Estimates, from a fitted model

For each compound: ML-estimated C_11 [gigapascals]; ML-estimated thermal conductivity [W/m·K]; ML-estimated volume per atom [Å³/atom]; ML-estimated melting point [K]; ML-estimated bulk modulus [GPa]
cubic PN$_{2}$ (Pa-3): 403 51 9.17 1169 180
GdY$_{3}$: 70 8.8 32.6 1572 40
cubic Bi$_{2}$Pb$_{2}$O$_{7}$ (Fm-3m): 220 1.70 14.30 1308 140
VTeMo: 161 7.3 18.94 1756 90
RbTmTe$_{2}$: 57 1.64 36.0 1573 30
SnIr$_{2}$O$_{4}$: 304 7.6 11.99 1697 210
Zn$_{2}$Sn: 81 51 20.9 602 57
As2Pd3O8: 80 7.2 14.06 1077 39
DyV$_{0.9}$P$_{0.1}$O$_{4}$: 243 6.7 13.29 2024 130
MoNbTi: 261 28.3 16.87 2143 180
Co$_{5}$Ge$_{3}$: 278 8.4 12.10 1326 180
rubidium calcium chloride (RbCaCl$_{3}$): 52 1.56 30.3 1032 24
Rb$_{7}$EuSn$_{3}$Br$_{21}$: 19.3 0.479 35.0 776 12
Zr$_{0.95}$S$_{0.05}$B$_{2}$: 553 93 10.16 3428 240
KCl0.7Br0.3: 38.8 3.51 32.4 990 18
Cu$_{0.972}$Hf$_{0.028}$: 176 148 12.06 1316 140
cubic Nd$_{2}$NiGa (F-43m): 85 3.82 23.4 1085 61
SiNiO$_{3}$: 269 7.1 10.12 1771 140
Pt$_{0.1}$Tc$_{0.9}$: 482 32.0 14.41 2306 300
BaCaP2IF13: 47.3 1.02 16.77 610 27
Ir0.8Cd0.2: 415 32.6 15.17 1963 260
europium(III) iodide (EuI$_{3}$): 31.7 0.95 39.8 841 17
Mn0.98Mg0.01Ca0.01Si0.05C0.95O3: 225 3.62 10.38 1309 110
Zn$_{2}$O: 119 8.3 14.00 1158 79